Machine-learning estimates, not calculations

compound & symmetry & case & method & kinetic barrier to long-range diffusion [eV] \\
\hline
SiC & F-43m & mobile interstitial Cd with charge +2, 3C & ML-r2SCAN & 2.19 \\